## GaZn$_{3}$Cu$_{2}$(100) [C2/m]
ML-DFT-r2SCAN results
E$_{vac}$ − E$_{F}$: 4.4 eV

## As$_{2}$S$_{3}$ [P2$_{1}$/c], Se atom occupying an As lattice site
ML-r²SCAN+rVV10 with HSE06 band edges results
remark: further charges may be stable
E(0/-) - E$_{VBM}$: 1.5 eV

## GaAsSb (81.25% Sb)/In$_{0.75}$Ga$_{0.25}$As$_{0.5625}$Sb$_{0.4375}$ heterostructure on a (001) GaAs substrate
ML-HSE06 + spin-orbit coupling results
remark: this method failed a lab check
valence band lineup (GaAs$_{0.1875}$Sb$_{0.8125}$ measured from In$_{0.75}$Ga$_{0.25}$As$_{0.5625}$Sb$_{0.4375}$): 0.1 eV

## C12H12AgN3O3S [P-1]
ML-r²SCAN+rVV10 results
m$_{h}$*: 8 mₑ

## monolayer SnS$_{2}$ contacted by CoSi$_{2}$ (111)
ML-r²SCAN+rVV10 with HSE06 band edges results
remark: this method failed a lab check
φ$_{Bn}$: 0.1 eV

## Al9Zn2In4Pd3N6 [Immm]
ML-DFT-r2SCAN results
G-modulus: 61 GPa

## BaYGaO4 [P212121], (100) surface
ML-DFT-r2SCAN results
specific surface energy: 1.1 J/m²

## Ga$_{2}$MgGeO$_{6}$ [C2/c]
ML-DFT-r2SCAN results
electron effective mass: 0.3 mₑ

## SrTlCl$_{3}$ [Pnma]
ML-DFT-r2SCAN results
G-modulus: 8 GPa

## Ni$_{3}$P (110) [I$\bar{4}$]/RuAs$_{2}$ (101) [Pnnm] interface, fit 2
ML-r²SCAN+rVV10 results
remark: this method failed a lab check
work of separation: 2.5 J/m²

## crystalline BeTa/a-Al$_{2}$O$_{3}$
ML-DFT-r2SCAN results
remark: a learned potential made the glass
unrelaxed interfacial separation energy per unit area: 3.3 J/m²

## Sc$_{2}$AuAgO$_{4}$ [P2/m]
ML-r²SCAN+rVV10 results
m$_{h}$*: 1.0 mₑ

## amorphous Si23Y77
ML-r²SCAN+rVV10 results
remark: a learned potential made the glass
elastic modulus: 55 GPa

## SnMgNa$_{2}$Te$_{4}$(100) [I$\bar{4}$2m], from the bulk band edges
ML-DFT-HSE06 results
VBM depth below vacuum: 6.1 eV

## ScSr$_{2}$F$_{7}$ [C2/c]
ML-DFT-r2SCAN results
electron effective mass: 18 mₑ

## ErRbS$_{2}$ [P6$_{3}$/mmc], interstitial S (S$_{\mathrm{i}}$) diffusion, path: the easiest
ML-r²SCAN+rVV10 on a learned potential's paths results
migration barrier: 0.4 eV

## Y$_{2}$Sc$_{2}$Ti$_{3}$Si$_{10}$Pt$_{3}$(110) [Cmc2$_{1}$]
ML-DFT-r2SCAN results
specific surface energy: 1.5 J/m²

## amorphous Zr$_{68}$Ni$_{32}$ alloy (at.%)
ML-DFT-r2SCAN results
remark: a learned potential made the glass; the modulus is about 15% above a fully relaxed glass's
elastic modulus: 73 GPa

## a-As$_{32}$Te$_{6}$S$_{62}$ (at.%)
an ML model of a learned potential results
mass per unit volume: 3.1 g/cm3

## AlInN$_{2}$ (110) [Pmc2$_{1}$] [wurtzite (10-10)]/Ni (100) [Fm$\bar{3}$m] interface
ML-r²SCAN+rVV10 results
remark: this method failed a lab check
work of separation: 3.0 J/m²

## monolayer SnO contacted by PtTe$_{2}$
ML-r²SCAN+rVV10 results
unrelaxed separation energy per unit area: 0.2 J/m²

## Ga$_{3}$As$_{5}$F$_{12}$ [P6$_{3}$mc]
ML-r²SCAN+rVV10 results
bulk elastic modulus: 33 GPa

## amorphous Hf57Zr18Si14Al11 oxide
ML-r²SCAN with HSE06's shift results
remark: a learned potential made the glass; this method failed a lab check
estimated Tauc bandgap E$_{g}$: 5.5 eV

## InCeCo$_{2}$(110) [Fm$\bar{3}$m]
ML-RPBE results
E$_{ads}$ of CO (RPBE): -1.9 eV

## monolayer GaSe contacted by TiS$_{2}$
ML-r²SCAN+rVV10 with HSE06 band edges results
remark: this method failed a lab check
φ$_{Bn}$: 2.4 eV

## AlP/AlAs0.9375P0.0625 on Ge(110)
ML-HSE06 + spin-orbit coupling results
remark: this method failed a lab check
conduction band lineup (AlAs$_{0.9375}$P$_{0.0625}$ measured from AlP): 0.3 eV

## solid solution of calcium in nickel at a temperature of 750 K
ML-DFT-r2SCAN results
grain-boundary segregation free energy ΔG$_{seg}$: -1.6 eV

## a-MgO–SiO$_{2}$–Ta$_{2}$O$_{5}$ (53.7 mol% MgO, 41.1 mol% SiO$_{2}$, 5.3 mol% Ta$_{2}$O$_{5}$)
ML-DFT-HSE06 results
remark: a learned potential made the glass
estimated E$_{g}$ (with band tails): 5.3 eV

## Sr$_{2}$PaTl$_{2}$S$_{6}$ [P$\bar{3}$1m]
ML-r²SCAN+rVV10 results
formation enthalpy: -1.6 eV atom⁻¹

## ZnHoSbO(112) [P4/nmm]
ML-r²SCAN+rVV10 results
remark: 4f levels left out
VBM depth below vacuum: 3.8 eV

## TiTcC2 [R-3m], (10-14) surface
ML-DFT-r2SCAN results
*OH adsorption energy ΔE from r2SCAN: -0.3 eV

## Ru(0001) on CaF2(110) (fluorite structure)
ML-r²SCAN+rVV10 with HSE06 band edges results
φ$_{Bn}$: 4.3 eV